{"formula": "amorphous Fe55Ti37Si8 oxide", "xc": "ML-r2SCAN with HSE06's shift", "remark": "a learned potential made the glass; this method failed a lab check", "n at 633 nm": 2.166}
{"formula": "Sr2CTiO6", "sg": "P-1", "xc": "ML-r2SCAN+U", "lattice vibrational free energy at 100 K [meV atom⁻¹]": 78.3}